ML-r2SCAN on a learned potential's paths gives Pd hopping between interstitial positions in tetragonal PdO (space group P4_2/m) (ion charge: 2, path: the easiest) a diffusion energy barrier of 0.50 eV.

ML-DFT-r2SCAN gives a-Ba0.48Hf0.44Zr0.08Ox (remark: a learned potential made the glass) a total dielectric constant (electronic + ionic) of 15.7.

an ML model of a learned potential predicts that amorphous arsenic-sulfur (25 at.% As and 75 at.% S) has a mass density of 2.58 g/cm3.

ML-HSE06+SOC gives a MgS/Si0.4375Ge0.53125Sn0.03125 heterostructure, strained to GaAs (001) (remark: this method failed a lab check) a conduction-band offset (second layer minus the first layer) of -0.55 eV.

ML-r2SCAN+rVV10 predicts that C14H18V2O3S (space group P-1) has a hole eff. mass of 19.8 m_0.

ML-DFT-r2SCAN predicts that the (210) surface of Na3P (space group Fm-3m) has an IP of 2.56 eV.

ML-DFT-r2SCAN predicts that Eu4Al4V3W (space group P4mm) has a bulk elastic modulus of 50.6 GPa.

ML-r2SCAN+rVV10 gives Au(111) on TiAl-ended Ti3AlN(111) (antiperovskite structure) (remark: this method failed a lab check) a work of interfacial separation per unit area of 4.03 J/m².